Estimates for ideal, clean interfaces

1. Pm-3m TiIr3(110) deposited on Cmcm Nb2B3(010): ML-predicted r2SCAN+rVV10 interfacial work of separation 5.05 J m-2
2. Cmcm HfGe2(010) deposited on I4/mmm NbPd3(101): ML-predicted r2SCAN+rVV10 interfacial work of separation 3.56 J m-2
3. Pa-3 RuSe2(100) deposited on P63mc InN(11-20): ML-predicted r2SCAN+rVV10 interfacial work of separation 2.06 J m-2
4. P63/mcm Hf5Al3N(10-10) deposited on Pm-3m YPd3(100): ML-predicted r2SCAN+rVV10 interfacial work of separation 4.13 J m-2
5. Pm-3m PrMg(100) deposited on F-43m AlP(100): ML-predicted r2SCAN+rVV10 (remark: this method failed a lab check: work of separation) interfacial work of separation 2.91 J m-2
6. Pm-3m FeNi3(110) deposited on Pm-3m UO3(110): ML-predicted r2SCAN+rVV10 (remark: this method failed a lab check: work of separation) interfacial work of separation 2.14 J m-2
7. Fm-3m Ir2P(100) deposited on Pnnm In4Se3(010): ML-predicted r2SCAN+rVV10 (remark: this method failed a lab check: work of separation) interfacial work of separation 1.26 J m-2
8. R-3m YOF(0001) deposited on P42/mnm ZnF2(100): ML-predicted r2SCAN+rVV10 interfacial work of separation 0.77 J m-2